Surrogate-model predictions

- B2 YAg(110)/C-type dysprosium oxide (110) junction: estimated r2SCAN+rVV10 (remark: this method failed a lab check: work of separation) work per unit area to separate the interface into two free surfaces 2.04 J/m2
- tetragonal tetrapalladium sulfide (001)/tetragonal AlInP2(001) [zincblende (100)] junction: estimated r2SCAN+rVV10 (remark: this method failed a lab check: work of separation) work per unit area to separate the interface into two free surfaces 2.71 J/m2
- lithium(110)–zirconium monosilicide (111) (FeB structure) interface: estimated r2SCAN+rVV10 (remark: this method has passed no lab check, and failed one on pairs that react) reversible work per unit area to separate the interface into two free surfaces 1.89 J/m2
- P-6m2 WC(10-10) on Pm-3m ZrIr3(110): estimated r2SCAN+rVV10 work per unit area to separate the interface into two free surfaces 5.24 J/m2
- hexagonal molybdenum monocarbide (10-10)/pyrite-type palladium diantimonide (100) junction: estimated r2SCAN+rVV10 work per unit area to separate the interface into two free surfaces 1.98 J/m2
- cubic HfW2(111)/orthorhombic RuGa2(001) junction: estimated r2SCAN+rVV10 (remark: this method failed a lab check: work of separation) work per unit area to separate the interface into two free surfaces 4.45 J/m2
- CsCl-type NdZn(111)/CsCl-type NdCd(111) junction: estimated r2SCAN+rVV10 work per unit area to separate the interface into two free surfaces 2.8 J/m2
- hexagonal zirconium diboride (10-11)/half-Heusler YNiSb(110) junction: estimated r2SCAN+rVV10 (remark: this method failed a lab check: work of separation) work per unit area to separate the interface into two free surfaces 2.52 J/m2
- hexagonal vanadium aluminum carbide (0001)/cubic cadmium sulfide (100) junction: estimated r2SCAN+rVV10 (remark: this method failed a lab check: work of separation) work per unit area to separate the interface into two free surfaces 3.05 J/m2
- cubic thorium mononitride (111)/cubic LaMg2(110) junction: estimated r2SCAN+rVV10 work per unit area to separate the interface into two free surfaces 2.32 J/m2
- half-Heusler VFeSb(110)/orthorhombic silicon diselenide (100) junction: estimated r2SCAN+rVV10 work per unit area to separate the interface into two free surfaces 0.77 J/m2
- Cmcm ZrGe2(021) on P4/mbm Nb3B2(100): estimated r2SCAN+rVV10 work per unit area to separate the interface into two free surfaces 3.07 J/m2
- Pm-3m ZrRu(110) on Pnma LaScO3(100): estimated r2SCAN+rVV10 (remark: this method failed a lab check: work of separation) work per unit area to separate the interface into two free surfaces 2.2 J/m2
- copper(001)–lanthanum phosphate (001) (monazite structure) interface: estimated r2SCAN+rVV10 (remark: this method failed a lab check: a work of adhesion's change between two substrates) reversible work per unit area to separate the interface into two free surfaces 0.79 J/m2
- bcc sodium(110)/orthorhombic InGaN2(100) [wurtzite (11-20)] junction: estimated r2SCAN+rVV10 (remark: this method failed a lab check: work of separation) work per unit area to separate the interface into two free surfaces 1.2 J/m2
- cubic LaMg(110)/hexagonal yttrium diboride (11-20) junction: estimated r2SCAN+rVV10 work per unit area to separate the interface into two free surfaces 2.81 J/m2
- cubic lutetium monosulfide (100)/tetragonal tin(101) junction: estimated r2SCAN+rVV10 work per unit area to separate the interface into two free surfaces 1.3 J/m2
- tantalum nitride (10-11) (P-6m2)/tetragonal V3B2(110) junction: estimated r2SCAN+rVV10 work per unit area to separate the interface into two free surfaces 5.89 J/m2
- hexagonal Ti2InN(10-10)/orthorhombic Zr3AlN(010) junction: estimated r2SCAN+rVV10 work per unit area to separate the interface into two free surfaces 1.9 J/m2
- Pm-3m BaMoO3(110) on Fm-3m Ag(110): estimated r2SCAN+rVV10 work per unit area to separate the interface into two free surfaces 1.02 J/m2
- AlB2-type yttrium disilicide (11-20)/rhombohedral SmSI(0001) junction: estimated r2SCAN+rVV10 (remark: this method failed a lab check: work of separation) work per unit area to separate the interface into two free surfaces 0.38 J/m2
- loellingite iron diarsenide (010)/grossite calcium dialuminate (100) junction: estimated r2SCAN+rVV10 work per unit area to separate the interface into two free surfaces 0.77 J/m2
- Pm-3m BaNbO3(110) on P63/mmc NiSb(10-11): estimated r2SCAN+rVV10 work per unit area to separate the interface into two free surfaces 1.22 J/m2
- CuAu(101) on ZrO2(111) (baddeleyite structure): estimated r2SCAN+rVV10 (remark: this method failed a lab check: a work of adhesion's change between two substrates) reversible work per unit area to separate the interface into two free surfaces 0.89 J/m2